Machine-learning estimates, not calculations

{"compound": "β-Ga2O3", "system": "C_Ga-Mn_i pair", "method": "ML-HSE06", "remark": "shallow levels aren't counted", "E(+3/+2) − E_VBM [eV]": 2.06}
{"compound": "anatase TiO2", "system": "nearest-neighbor pair of Se substituting for O and Hf in place of one Ti atom", "method": "ML-predicted HSE06", "binding energy, neutral complex from neutral partners [eV]": -0.2}
{"compound": "bixbyite In2O3", "system": "Ge on In's site next to Nb on In's site", "method": "ML-HSE06", "binding energy when E_F lies at the conduction band's bottom [eV]": -0.48}
{"compound": "hexagonal BN", "system": "P on N's site next to Ti on B's site", "method": "surrogate HSE06", "remark": "shallow levels aren't counted", "distance of the +3/+1 level below the conduction band [eV]": 5.46}
{"compound": "o-HfO2", "space_group": "Pca21", "system": "C on Hf's site next to In on Hf's site", "method": "ML-HSE06", "remark": "shallow levels aren't counted", "(+1/0) level measured from the valence band maximum [eV]": 1.01}
{"compound": "hexagonal La2O3", "system": "nearest-neighbor pair of substitutional tin on the lanthanum sublattice and a phosphorus atom occupying an oxygen site", "method": "ML-estimated HSE06", "remark": "shallow levels aren't counted", "(+6/+4) level measured from the valence band maximum [eV]": 1.92}
{"compound": "wurtzite GaN", "system": "Ta substituting for Ga beside Si substituting for Ga", "method": "ML-HSE06", "binding energy associated with Si_Ga(+1) + Ta_Ga(+2) → Si_Ga–Ta_Ga(+3) [eV]": -0.84}
{"compound": "α-BeO", "system": "extra F atom between lattice sites and Ga occupying one Be site side by side", "method": "ML-estimated HSE06", "binding energy of the complex formed via Ga_Be(-1) + F_i(-1) → Ga_Be–F_i(-2) [eV]": 0.36}
{"compound": "4H-SiC", "system": "B on C's site next to Mg on Si's site", "method": "surrogate HSE06", "association energy for B_C(0) + Mg_Si(+1) → B_C–Mg_Si(+1) [eV]": 1.51}
{"compound": "zinc-blende ZnSe", "system": "S_Se bound to a nearest-neighbour Se vacancy [+2]", "method": "estimated r2SCAN", "migration barrier [eV]": 1.47}
{"compound": "α-quartz SiO2", "system": "C-on-Si substitution immediately neighbouring a single Ga atom replacing O", "method": "ML-estimated HSE06", "binding energy (positive if they attract) (C_Si(-2) + Ga_O(-1) → C_Si–Ga_O(-3)) [eV]": 2.12}
{"compound": "bulk 2H-WSe2", "system": "nearest-neighbour pair of Si on the W sublattice and C occupying one Se site", "method": "surrogate HSE06", "binding energy (positive if they attract) (C_Se(0) + Si_W(0) → C_Se–Si_W(0)) [eV]": 0.31}
{"compound": "sinoite (Si2N2O)", "system": "nearest-neighbor pair of the N vacancy and Y replacing a Si atom", "method": "surrogate HSE06", "binding energy (Fermi level at the valence band's top) [eV]": 2.62}
{"compound": "2H-MoS2", "space_group": "P63/mmc", "system": "single Al atom replacing Mo directly beside Mo on the S sublattice", "method": "ML-estimated HSE06", "binding energy of the complex formed via Al_Mo(-2) + Mo_S(+1) → Al_Mo–Mo_S(-1) [eV]": 1.55}
{"compound": "SnO2", "system": "Mo interstitial, q = +2, rutile", "method": "estimated HSE06", "migration barrier [eV]": 1.56}
{"compound": "LaAlO3", "system": "+1 state of Br_i, rhombohedral", "method": "ML-estimated r2SCAN", "migration energy [eV]": 1.36}
{"compound": "monoclinic ZrO2", "system": "Co in interstitial configuration carrying total charge +3", "method": "ML-estimated r2SCAN", "migration barrier [eV]": 3.45}
{"compound": "HfZrO4", "space_group": "Pc", "system": "Al at a Zr site next to substitutional W on the Zr sublattice, an ordered alloy", "method": "ML-predicted HSE06", "E_B (neutral) [eV]": 2.84}
{"compound": "α-Al2O3", "system": "one Fe atom in an interstitial position with Cl substituting for O as its nearest neighbour", "method": "surrogate HSE06", "defect-pair binding energy for Cl_O(+1) + Fe_i(+1) → Cl_O–Fe_i(+2) [eV]": -0.3}
{"compound": "AlAs", "space_group": "F-43m", "system": "interstitial Au diffusion, zinc-blende, charge +1", "method": "estimated HSE06", "migration enthalpy [eV]": 0.4}
{"compound": "ZnTe", "space_group": "F-43m", "system": "Ti on the Zn site paired with a Zn vacancy [-3], zinc-blende", "method": "estimated r2SCAN", "diffusion barrier [eV]": 1.46}
{"compound": "diamond (C)", "system": "N at an interstitial site in the first coordination shell of substitutional P on the C site", "method": "estimated HSE06", "binding energy (positive if they attract) (Fermi level at mid-gap) [eV]": 1.16}
{"compound": "tetragonal SrTiO3", "system": "one La atom in place of a host Ti atom and N on the O sublattice on neighbouring sites", "method": "estimated HSE06", "binding energy when E_F lies at the host's own trapped hole's level [eV]": 0.27}
{"compound": "silicon", "system": "S on Si's site next to interstitial Mn", "method": "ML-estimated HSE06", "remark": "shallow levels aren't counted", "E(+1/0) − E_VBM [eV]": 1.03}